Calculated results with some random noise added

{"formula": "Si2N2O", "sg": "Cmc21", "case": "Sn migration by the interstitial mechanism, orthorhombic, charge 0", "xc": "approximate hybrid DFT (HSE06)", "migration barrier (along [0 0 1]) [eV]": 0.47}
{"formula": "rhombohedral Al2O3", "sg": "R-3c, rhombohedral", "case": "H diffusing interstitially, corundum, q=+1", "xc": "approximate DFT (r2SCAN)", "migration barrier (in all three dimensions) [eV]": 1}
{"formula": "Pt", "case": "vacancy-mediated Mo diffusion on the Pt sublattice", "xc": "approximate DFT (r2SCAN)", "migration barrier (in all three dimensions) [eV]": 2.67}
{"formula": "cubic BN", "sg": "F-43m, cubic", "case": "Al diffusing interstitially, zinc-blende, q=+1", "xc": "approximate hybrid DFT (HSE06)", "remark": "At the highest saddle the closed shell isn't the lowest electronic state", "migration barrier (in all three dimensions) [eV]": 4.62}
{"formula": "TeZn", "case": "Ag diffusing interstitially, q=+1", "xc": "approximate DFT (r2SCAN)", "migration barrier (in all three dimensions) [eV]": 0}